Values estimated by a neural network (not simulated directly).

At the ML-r2SCAN+rVV10 level, cubic Mg2Si(111) on top of orthorhombic Sr2SnS4(100), fit 2 (remark: this method failed a lab check) shows a work of separation of 0.7 J/m².
At the ML-r2SCAN+rVV10 level, monoclinic Cu2GeSe3(010) on top of hexagonal BN(0001) (remark: this method failed a lab check) shows a work of separation of 0.2 J/m².
At the ML-r2SCAN+rVV10 level, GaSe(0001) (P6_3/mmc) on top of tetragonal SnO2(101) (remark: this method failed a lab check) shows a work of separation of 0.4 J/m².
At the ML-r2SCAN+rVV10 level, tetragonal FePt(101) on top of monoclinic ZrO2(110) (remark: this method failed a lab check) shows a work of separation of 1.6 J/m².
At the ML-r2SCAN+rVV10 level, cubic AgSbF6(110) on top of cubic ThNiSn(110) (remark: this method failed a lab check) shows a work of separation of 2.7 J/m².
According to ML-r2SCAN+rVV10, triclinic In4Sn3O12(100) on top of tetragonal AlGaAs2(100) [zincblende (110)] (remark: this method failed a lab check) has a work of separation of 1.7 J/m².
At the ML-r2SCAN+rVV10 level, monoclinic Lu2WO6(001) on top of hexagonal MoSe2(0001) (remark: this method failed a lab check) shows a work of separation of 0.4 J/m².
At the ML-r2SCAN+rVV10 level, orthorhombic SrCaGe(001) on top of TiO2(101) (P4_2/mnm), fit 2 (remark: this method failed a lab check) shows a work of separation of 1.4 J/m².
According to ML-r2SCAN+rVV10, cubic Al(100) on top of rhombohedral Bi4Se3(0001) (remark: this method failed a lab check) has a work of separation of 0.6 J/m².
At the ML-r2SCAN+rVV10 level, cubic NaI(100) on top of tetragonal CdGeAs2(110) (remark: this method failed a lab check) shows a work of separation of 0.2 J/m².
At the ML-r2SCAN+rVV10 level, C2/m AlNbO4(20-1) on R-3m BaGeF6(11-20) (remark: this method failed a lab check) shows a work of separation of 0.5 J/m².
According to ML-r2SCAN+rVV10, tetragonal Hf2Ge(211) on top of cubic YPd3(110), fit 3 (remark: this method failed a lab check) has a work of separation of 3.9 J/m².
According to ML-r2SCAN+rVV10, orthorhombic SrGd2O4(100) on top of monoclinic TaON(100) (remark: this method failed a lab check) has a work of separation of 1.1 J/m².
According to ML-r2SCAN+rVV10, cubic SiGe(110) on top of hexagonal MoTe2(0001) (remark: this method failed a lab check) has a work of separation of 0.3 J/m².
According to ML-r2SCAN+rVV10, rhombohedral As(0001) on top of orthorhombic Cd2GeAs4(100) (remark: this method failed a lab check) has a work of separation of 0.4 J/m².
According to ML-r2SCAN+rVV10, hexagonal AuSn(10-10) on top of tetragonal Hf3Te2(001) (remark: this method failed a lab check) has a work of separation of 0.5 J/m².
According to ML-r2SCAN+rVV10, hexagonal Si3N4(10-10) on top of tetragonal CaCrO4(101) (remark: this method failed a lab check) has a work of separation of 1.8 J/m².
At the ML-r2SCAN+rVV10 level, trigonal TiSe2(0001) on top of trigonal CaO2H2(0001) (remark: this method failed a lab check) shows a work of separation of 0.3 J/m².
According to ML-r2SCAN+rVV10, tetragonal Mo5Si3(101) on top of cubic Cu(100) (remark: this method failed a lab check) has a work of separation of 3.7 J/m².
According to ML-r2SCAN+rVV10, cubic BaO(100) on top of orthorhombic SrN6(001) (remark: this method failed a lab check) has a work of separation of 0.3 J/m².
At the ML-r2SCAN+rVV10 level, cubic Co2FeAl(111) on top of rhombohedral BaB2O4(11-20) (remark: this method failed a lab check) shows a work of separation of 1.1 J/m².
At the ML-r2SCAN+rVV10 level, cubic TiRu(111) on top of cubic Ca(111) (remark: this method failed a lab check) shows a work of separation of 2.8 J/m².
At the ML-r2SCAN+rVV10 level, orthorhombic TaNi3(010) on top of cubic YSe(100), fit 2 (remark: this method failed a lab check) shows a work of separation of 2.7 J/m².
According to ML-r2SCAN+rVV10, cubic CaF2(111) on top of tetragonal GeO2(100) (remark: this method failed a lab check) has a work of separation of 0.8 J/m².
At the ML-r2SCAN+rVV10 level, tetragonal TiH2(101) on top of cubic ScAuSn(110) (remark: this method failed a lab check) shows a work of separation of 1.8 J/m².
According to ML-r2SCAN+rVV10, cubic PaIr3(100) on top of SiO2(001) (I-42d) (remark: this method failed a lab check) has a work of separation of 2.6 J/m².
At the ML-r2SCAN+rVV10 level, cubic TlCl(110) on top of TiO2(110) (P4_2/mnm) (remark: this method failed a lab check) shows a work of separation of 0.5 J/m².
According to ML-r2SCAN+rVV10, R-3m LiPb(10-11) on P63/mmc WS2(0001), fit 2 (remark: this method failed a lab check) has a work of separation of 0.5 J/m².
According to ML-r2SCAN+rVV10, cubic RhSi(100) on top of hexagonal La(0001) (remark: this method failed a lab check) has a work of separation of 2.9 J/m².
At the ML-r2SCAN+rVV10 level, F-43m YNiSb(110) on I4/mcm Nb5Ge3(110), fit 3 (remark: this method failed a lab check) shows a work of separation of 2.9 J/m².
According to ML-r2SCAN+rVV10, cubic CdO(100) on top of cubic SrZrO3(100) (remark: this method failed a lab check) has a work of separation of 1.9 J/m².
At the ML-r2SCAN+rVV10 level, monoclinic MoTe2(001) on top of cubic InP(110) (remark: this method failed a lab check) shows a work of separation of 0.3 J/m².